Output of a DFT surrogate (not calculations):

With ML-r2SCAN meta-GGA, we obtain for HoTi₃Sn [Pmma] a width of hyperbolic range of 0.00 eV.